These calculated values have been blurred a little, so none is exact

{"formula": "HfSiO4", "case": "diffusing Zn interstitials with charge 0, zircon-type", "xc": "approximate r2SCAN", "long-range migration barrier (along [0 0 1]) [eV]": 0.53}
{"formula": "polar orthorhombic HfO2", "case": "single Sr atom replacing Hf in the first coordination shell of one C atom in place of a host O atom", "xc": "approximate HSE06", "remark": "C_O–Sr_Hf(+4) has rearranged away from the named sites; C_O–Sr_Hf(+4) may not be converged", "position of the +4/+1 level above the VBM [eV]": 3.29}
{"formula": "rutile GeO2", "case": "substitutional Sb on the Ge site directly beside the Ge vacancy", "xc": "approximate HSE06", "remark": "the host may rearrange around Sb_Ge–v_Ge(0); the host may rearrange around v_Ge(-1); v_Ge can rearrange into a lower defect", "defect-pair binding energy for Sb_Ge(+1) + v_Ge(-1) → Sb_Ge–v_Ge(0) [eV]": 1.25}
{"formula": "ZrO2", "case": "Ar atom at an interstitial site, q = 0, monoclinic", "xc": "approximate r2SCAN", "migration enthalpy (within the (1 0 0) plane) [eV]": 2.37}
{"formula": "β-Si3N4", "case": "nearest-neighbour pair of the C-on-N substitution and a single P atom replacing Si", "xc": "approximate HSE06", "binding energy associated with C_N(-1) + P_Si(-1) → C_N–P_Si(-2) [eV]": -0.05}
{"formula": "wurtzite GaN", "case": "calcium substituting for gallium paired with an extra, interstitial fluorine atom", "xc": "approximate HSE06", "remark": "Ca_Ga–F_i(+1) can rearrange into a lower defect; Ca_Ga–F_i can rearrange into a lower defect; F_i can rearrange into a lower defect", "binding energy evaluated at the valence band's top [eV]": 0.75}
{"formula": "4H-SiC", "case": "As on Si's site next to Ti on Si's site", "xc": "approximate HSE06", "binding energy of the 0 complex [eV]": 0.62}
{"formula": "tetragonal SrTiO3", "case": "nearest-neighbor pair of Sc replacing a Ti atom and substitutional Nb on the Ti sublattice", "xc": "approximate HSE06", "remark": "sensitive to the host's soft mode; the perfect host can distort, which the reference lacks", "binding energy, neutral complex from neutral partners [eV]": 2.87}